Machine-learning estimates for materials that may not exist:

crystal & symmetry & method & remark & result \\
\hline
Zr2Ir2Zn & P4/mbm & ML-r²SCAN & - & ε_2 at 1.25 eV excluding the intraband (Drude) term 29.0 \\
Ba2La6Te3S & Cmc2_1, No. 36 & ML-r²SCAN+rVV10 & - & ρλ product along the least favorable axis 87 ×10⁻¹⁶ Ω m² \\
PbCu2ScBa & I-4m2, No. 119 & ML-r²SCAN & - & elastic constant C12 35 GPa \\
CrSb3Mg3F6S6 & P1, No. 1 & ML-r²SCAN+rVV10 & - & electron effective mass for density of states calculations 2.7 m_e \\
YZrSi2Ge2Pd2 & P2_1/m, No. 11 & ML-r²SCAN & probably metallic, and in good metals electrons carry most of the heat & minimum lattice contribution to the thermal conductivity 0.91 W/(m K) \\
Bi2CsS3F & P2_1/m, No. 11 & ML-r²SCAN+rVV10 & - & Young's modulus (Y) 39.8 GPa \\
RePoTeAt6Cl6 & P1, No. 1 & ML-r²SCAN+rVV10 shifted to the HSE06 gap & - & limiting efficiency of a 0.5-micrometre-thick solar cell based on the direct absorption spectrum 22.7 % \\
Ga3Hf3Ba5N6 & Pmm2, No. 25 & ML-r²SCAN & - & elastic constant C13 28 GPa \\